Estimated by a model fitted to DFT

Within ML-predicted HSE, P on C's site next to interstitial Li in 4H-SiC (space group P63mc) is found to have an Eb (energy cost of separating the pair) for EF at the CBM of 0.9 eV.

Within ML-HSE, the B–Li complex (B_{Hf}–Li_{i}) in baddeleyite-type hafnium oxide is found to have an Eb (energy cost of separating the pair) for B_{Hf}^-1 + Li_{i}^+1 ⇌ (B_{Hf}-Li_{i})^0 of 1.53 eV.

Within surrogate HSE, the Se–Li complex (Se_{O}–Li_{i}) in α-quartz germanium dioxide (space group P3_121, no. 152) is found to have an Eb (energy cost of separating the pair) for Se_{O}^+2 + Li_{i}^+1 ⇌ (Se_{O}-Li_{i})^+3 of -0.98 eV.

Within estimated HSE, diffusion of interstitial Te in silica (space group P3_221, no. 154) (α-quartz, neutral) is found to have a migration barrier of 0.61 eV.

Interstitial F next to interstitial N in alpha-Al2O3 (space group R-3c) was studied in ML-estimated HSE, where its Eb (energy cost of separating the pair) for F_{i}^0 + N_{i}^+2 ⇌ (F_{i}-N_{i})^+2 equals 1.41 eV.

Within ML-predicted HSE, the Cd–Y complex (CdGa–YGa) in gallium nitride is found to have an Eb (energy cost of separating the pair) for neutral defects of 0.04 eV.

Within ML-predicted HSE, Zr-vacancy-assisted migration of Zr-site B in zirconia (space group P4_2/nmc, no. 137) (tetragonal, -5 charge state) is found to have a migration barrier of 2.38 eV.

The Be–Te complex (BeGa–TeO) in beta-gallium oxide was studied in ML-estimated HSE, where its Eb (energy cost of separating the pair) for neutral defects equals 1.7 eV.

Within surrogate r²SCAN, diffusion of interstitial N in yttrium oxide (space group Ia-3, no. 206) (bixbyite, +1 charge state) is found to have a migration barrier of 1.63 eV.

Within ML-HSE, the Sn–Li complex (Sn_{Zn}–Li_{i}) in zinc oxide (remark: shallow levels aren't counted) is found to have an E(+3/+1) - E_VBM of 1.92 eV.

The vacancy–Cu complex (Vac_{Si}–Cu_{i}) in silicon was studied in estimated HSE, where its Eb (energy cost of separating the pair) for Vac_{Si}^-1 + Cu_{i}^+1 ⇌ (Vac_{Si}-Cu_{i})^0 equals 1.69 eV.

The Ge–vacancy complex (GeB–VN) in cubic boron nitride was studied in ML-estimated HSE (remark: shallow levels aren't counted), where its E(−1/−2) - E_VBM equals 5.05 eV.